A fitted model's guesses for known or invented materials.

When amorphous SiO2/HfO2 with an oxide layer of 75% Th and 25% La is calculated with ML-DFT (r2SCAN) (remark: a learned potential made the glass; this method failed a lab check; the HfO2 is largely crystalline), the threshold shift is -0.46 V.